crystal  theory  remark  work of separation [J/m²]
I4/m Nb5Te4 (110) grown on Pnma LaGaO3 (001)  ML-r²SCAN+rVV10  this method failed a lab check  0.8